Values estimated by a neural network for known or invented materials:

Within ML-r2SCAN and HSE06, Li4IrO4 (C2/m) is found to have a static permittivity of 9.2. Within ML-r2SCAN+rVV10 with HSE06 band edges, P3121 GaAsO4(01-12) on Fm-3m GeTe(100) is found to have a valence offset (film less substrate) of -4.42 eV. The dilute limit of W doping in C (P63/mmc) was studied in ML-r2SCAN+rVV10, where its heat of solution from its element equals 4.81 eV. Sb solute in Ir at 600 K was studied in ML-DFT-r2SCAN, where its free energy of segregation to grain boundaries equals -1.05 eV. Within ML-r2SCAN+rVV10, amorphous S86Mg14 oxynitride with 19% N (remark: a learned potential made the glass) is found to have a density of 2.98 g/cm³. Within ML-DFT-HSE06, CuGaGeSiP4 (I-4) is found to have an estimated band gap of 1.38 eV. Within ML-r2SCAN+rVV10, monolayer GeS supported on VTe2 is found to have a unrelaxed work of separation of 0.32 J/m². Within ML-HSE06 with spin–orbit coupling, In0.1875Al0.0625Ga0.75As/AlxGa1−xAs (x = 0.5) on InP(001) (remark: this method failed a lab check) is found to have a hole barrier from the first layer into the second of 0.18 eV.